# Neural-network predictions for materials that may not exist (not simulated directly)

the Nb0.8Si0.2O2.4/InGaAs2 insulator-semiconductor interface was studied in ML-r²SCAN with hybrid band edges (remark: a learned potential made the glass; this method failed a lab check), where its electron barrier equals 1.52 eV. amorphous La0.8Hf0.2O1.6 on Ge was studied in ML-r²SCAN with hybrid band edges (remark: a learned potential made the glass; this method failed a lab check), where its electron barrier equals 2.82 eV.